Machine-learning estimates, not calculations

formula, method, remark, result
SnF₃(100) with a DyH₂(111) overlayer, ML-estimated r2SCAN+rVV10, this method failed a lab check: work of separation, work per unit area to separate the interface into two free surfaces 2.28 J/m2
Pm-3m Cu3Au(111) on P63/mmc Cr2AlC(0001), ML-estimated r2SCAN+rVV10, -, work per unit area to separate the interface into two free surfaces 3.85 J/m2
Cu₂CdSiS₄(010) with a Cu₃AsS₄(010) overlayer, ML-estimated r2SCAN+rVV10, -, work per unit area to separate the interface into two free surfaces 0.82 J/m2
Ba(110) on SrHfO3(001) (orthorhombic perovskite structure), ML-estimated r2SCAN+rVV10, this method failed a lab check: a work of adhesion's change between two substrates, reversible work per unit area to separate the interface into two free surfaces 0.9 J/m2
ZrS(001) with a Ta₂Te₃(201̄) overlayer, ML-estimated r2SCAN+rVV10, -, work per unit area to separate the interface into two free surfaces 0.42 J/m2
Fm-3m ScB12(111) on P63/mmc Ti2GaC(0001), ML-estimated r2SCAN+rVV10, -, work per unit area to separate the interface into two free surfaces 8.41 J/m2
P-6m2 MoP(10-11) on R-3m Y2C(0001), ML-estimated r2SCAN+rVV10, -, work per unit area to separate the interface into two free surfaces 3.15 J/m2
SiO₂(100) (P4₁2₁2) with a Ni(100) overlayer, ML-estimated r2SCAN+rVV10, this method failed a lab check: work of separation, work per unit area to separate the interface into two free surfaces 2.33 J/m2
Bi₂Se₃(0001) with a ThSe(100) overlayer, ML-estimated r2SCAN+rVV10, this method failed a lab check: work of separation, work per unit area to separate the interface into two free surfaces 1.22 J/m2
WC(112̄0) with a ScAl₃(111) overlayer, ML-estimated r2SCAN+rVV10, -, work per unit area to separate the interface into two free surfaces 4.1 J/m2
SnF₄(001) with a Co₂FeAl(110) overlayer, ML-estimated r2SCAN+rVV10, this method failed a lab check: work of separation, work per unit area to separate the interface into two free surfaces 0.65 J/m2
Ti₆Ge₅(011) with a NbP(101) overlayer, ML-estimated r2SCAN+rVV10, -, work per unit area to separate the interface into two free surfaces 3.51 J/m2
Nb(110)/FeB-type HfSi(111), ML-estimated r2SCAN+rVV10, "this method has passed no lab check, and failed one on pairs that react", reversible work per unit area to separate the interface into two free surfaces 3.65 J/m2
MgTe₂(110) with a Re(0001) overlayer, ML-estimated r2SCAN+rVV10, this method failed a lab check: work of separation, work per unit area to separate the interface into two free surfaces 2.01 J/m2
Sr(0001) with a FeNi(101) overlayer, ML-estimated r2SCAN+rVV10, -, work per unit area to separate the interface into two free surfaces 2.1 J/m2
P63/mmc NiSb(10-11) on Pm-3m MgAg(110), ML-estimated r2SCAN+rVV10, -, work per unit area to separate the interface into two free surfaces 2.02 J/m2
P4/mmm MnPt(101) on Fmmm Rb2P3(001), ML-estimated r2SCAN+rVV10, this method failed a lab check: work of separation, work per unit area to separate the interface into two free surfaces 0.54 J/m2
P-4m2 InGaP2(100) [zincblende (110)] on I4mm Pb2ZrTiO6(110) [perovskite (100)], ML-estimated r2SCAN+rVV10, -, work per unit area to separate the interface into two free surfaces 0.79 J/m2
Mg₃Sb₂(0001) with a SrTl(110) overlayer, ML-estimated r2SCAN+rVV10, this method failed a lab check: work of separation, work per unit area to separate the interface into two free surfaces 1.12 J/m2
CuAlS₂(101) with a RuAl(100) overlayer, ML-estimated r2SCAN+rVV10, this method failed a lab check: work of separation, work per unit area to separate the interface into two free surfaces 2.88 J/m2
KSnAs(101̄0) with a Rh(110) overlayer, ML-estimated r2SCAN+rVV10, this method failed a lab check: work of separation, work per unit area to separate the interface into two free surfaces 2.38 J/m2
ZnO(101̄0) with a FeP₂(010) overlayer, ML-estimated r2SCAN+rVV10, -, work per unit area to separate the interface into two free surfaces 1.16 J/m2
LaRh(010) with a ScSb(100) overlayer, ML-estimated r2SCAN+rVV10, -, work per unit area to separate the interface into two free surfaces 1.2 J/m2
V(110) on LaPO4(001) (monazite structure), ML-estimated r2SCAN+rVV10, this method failed a lab check: a work of adhesion's change between two substrates, reversible work per unit area to separate the interface into two free surfaces 1.36 J/m2